Compound, Space group, Case, Theory, Remark, Result
(113)-oriented CuAu2O4 surface, Fddd, -, ML-r²SCAN, -, surface energy 0.90 J/m2
(001)-oriented LuZrN2 surface, P4/nmm, -, ML-GGA-PBEsol, -, work function 1.84 eV
amorphous Co71Mo15B7Si7, -, -, ML-r²SCAN, a learned potential made the glass, formation energy 0.08 eV/atom
BaCdOSe, P63mc, -, ML-r²SCAN, -, electronic permittivity by r2SCAN 5.06
Au, -, isolated Ga solute atom, ML-r²SCAN, -, heat of solution from its element -0.22 eV
(0001)-oriented Ca2Ni3Ge surface, R-3m, -, ML-r²SCAN, -, work function 2.48 eV
(311)-oriented CaTi10V2Zn9Co10 surface, Cmce, -, ML-r²SCAN, -, work function 3.84 eV
ScGeF7, Imma, -, ML-r2SCAN+rVV10, -, electron effective mass 2.21 m_e
Sc6ZnAl3, P21/m, -, ML-HSE, -, estimated band gap 0.00 eV
Ba3HoRhO6, R-3c, at 300 K, ML-r²SCAN, -, isotopically pure lattice thermal conductivity 5.7 W/(m K)
(010)-oriented SnS surface, Ama2, -, ML-r2SCAN+rVV10, -, ionization potential 4.74 eV
ZnO, P63mc, "interstitial hydrogen, growth conditions giving the lowest defect formation energy", ML-r2SCAN with HSE06 band edges, further charges may be stable, formation energy with Fermi level in mid gap 0.62 eV